Values estimated by a neural network (not calculations).

When a (1 1 0) slab of RaLa2Co2Ge7 (#107) is calculated with ML-r2SCAN meta-GGA, the ΔE_H* (r2SCAN) is -0.49 eV.

We ran ML-RPBE on a (1 1 3) slab of Hf4MnPd (#123) and found that its *OH adsorption energy ΔE from RPBE is -2.03 eV.

We ran ML-BEEF-vdW, on RPBE's structures on a (1 1 0) slab of chromium monogermanide (CrGe) (#63) and found that its BEEF-vdW adsorption energy of OH is -0.42 eV.

We ran an ML model of the study of adsorption in HSE06 (starting from r2SCAN+rVV10's structures) on the (031) surface of Cs4CuGaSe4 (I222) and found that its HSE06 ΔE_ads(O) is 1.50 eV.

We ran an ML model of the study of adsorption in HSE06+D4 (starting from r2SCAN's structures) on the (10-11) surface of Li4PtIn (P6/mmm) and found that its adsorption energy E_ads of OH calculated using HSE06 with the D4 dispersion correction is -1.74 eV.

When the (110) surface of Fe2MoO6 (P42/mnm) is calculated with an ML model of the study of adsorption in HSE06+D4 (starting from r2SCAN's structures), the ΔE_O* (HSE06+D4) is 3.19 eV.

We ran ML-RPBE on the (011) surface of Mg3Ge2MoB4 (Amm2) and found that its E_ads(H) from RPBE is -0.65 eV.

When a (1 1 0) slab of NbGe (#63) is calculated with an ML model of the study of adsorption in HSE06+D4 (starting from r2SCAN's structures), the adsorption energy E_ads of CO calculated using HSE06 with the D4 dispersion correction is -1.68 eV.

When a (0001) slab of Y3Ir7Zn2 (#166) is calculated with an ML model of the study of adsorption in HSE06+D4 (starting from r2SCAN's structures), the adsorption energy E_ads of CO calculated using HSE06 with the D4 dispersion correction is -2.93 eV.

We ran ML-RPBE on a (2 1 0) slab of CaPt2Ag (#62) and found that its E_ads(C) from RPBE is 2.59 eV.

When a (1 3 0) slab of manganese phosphide (MnP) (#63) is calculated with an ML model of the study of adsorption in HSE06+D4 (starting from r2SCAN's structures), the adsorption energy E_ads of OH calculated using HSE06 with the D4 dispersion correction is -0.33 eV.

We ran an ML model of the study of adsorption in HSE06 (starting from r2SCAN's structures) on a (0 1 0) slab of Sr21Sc2Al12GaSi28 (#42) and found that its HSE06 ΔE_ads(N) is -0.64 eV.

When a (1 1 1) slab of Co3Ga3Ge4 (#8) is calculated with ML-RPBE, the E_ads(H) from RPBE is -0.14 eV.

We ran an ML model of the study of adsorption in HSE06+D4 (starting from r2SCAN+rVV10's structures) on a (1 1 0) slab of Zn2PI (#122) and found that its adsorption energy E_ads of CO calculated using HSE06 with the D4 dispersion correction is -0.33 eV.

When a (0 1 0) slab of AuGa3 (#65) is calculated with ML-RPBE, the E_ads(N) from RPBE is 0.97 eV.

When a (11-20) slab of Ba2AgAuSb2 (#187) is calculated with ML-r2SCAN meta-GGA, the r2SCAN E_ad(OOH) is 2.40 eV.

We ran an ML model of the study of adsorption in HSE06+D4 (starting from r2SCAN's structures) on a (0001) slab of TaCu3Si2Au3 (#156) and found that its ΔE_H* (HSE06+D4) is 0.06 eV.

When a (1 0 2) slab of La8Zr2In3Pt5 (#123) is calculated with ML-RPBE, the E_ads(S) from RPBE is -3.12 eV.

We ran ML-RPBE on a (1 0 -2) slab of GdNb3O9 (#11) and found that its E_ads(N) from RPBE is 2.59 eV.

When a (0 0 1) slab of Sc5Rh2Au (#71) is calculated with ML-r2SCAN meta-GGA, the r2SCAN E_ad(CO) is -2.79 eV.

We ran ML-RPBE on a (0 0 1) slab of Ba2NbO4 (#139) and found that its E_ads(N) from RPBE is 1.46 eV.

When a (1 0 0) slab of Cu2MgO4 (#141) is calculated with ML-BEEF-vdW, on RPBE's structures, the adsorption energy ΔE_H calculated with the BEEF-vdW functional is -1.57 eV.

When a (0 1 2) slab of TaW2MnB4 (#25) is calculated with an ML model of the study of adsorption in HSE06+D4 (starting from r2SCAN's structures), the adsorption energy E_ads of NH3 calculated using HSE06 with the D4 dispersion correction is -1.45 eV.

When a (10-10) slab of CsBC7 (#194) is calculated with ML-RPBE, the E_ads(N) from RPBE is 0.84 eV.

When a (1 2 1) slab of neodymium indate (NdInO3) (#62) is calculated with ML-RPBE, the E_ads(C) from RPBE is 3.92 eV.

When a (0 0 1) slab of DyFe2Si2 (#139) is calculated with ML-r2SCAN meta-GGA, the r2SCAN E_ad(CO) is -1.70 eV.

We ran ML-RPBE on the (10-11) surface of Ca2CCu3 (R-3m) and found that its E_ads(H) from RPBE is -0.58 eV.

When the (001) surface of Y4Fe3In16 (P4/mmm) is calculated with ML-RPBE, the *NH2 adsorption energy ΔE from RPBE is -0.44 eV.

When a (1 2 1) slab of Gd2Ni3Si5 (#72) is calculated with ML-RPBE, the E_ads(H) from RPBE is -0.33 eV.

When the (100) surface of CaCuAs (P4/nmm) is calculated with an ML model of the study of adsorption in HSE06+D4 (starting from r2SCAN's structures), the ΔE_S* (HSE06+D4) is -1.79 eV.

We ran ML-RPBE on the (10-14) surface of Y2C (R-3m) and found that its E_ads(C) from RPBE is 1.43 eV.

When a (0 0 1) slab of Ti5VNi4 (#83) is calculated with ML-RPBE, the *CO adsorption energy ΔE from RPBE is -2.86 eV.